Surrogate-model predictions

4H-SiC (space group P6_3mc), defect pair of Mn substituting for C and vanadium substituting for Si | ML-HSE06 | pairing energy (positive means attraction) for neutral pair from neutral constituents: 1.64 eV
monoclinic ZrO2 (space group P21/c), extra O atom between lattice sites adjacent to La substituting for Zr | ML-predicted HSE06 (remark: shallow levels aren't counted) | depth of the -1/-3 level below the CBM: 2.56 eV